Surrogate-model predictions for known or invented materials (not calculations).

Calculations on sodium lithium carbonate (P-6, #174) with ML-HSE yield an estimated band gap of 6.33 eV.

Calculations on Sn on Ga's site in ZnGa2SiP4 (I-42m) with ML-HSE (remark: further charges may be stable) yield an E(0/−1) - E_VBM of 2.20 eV.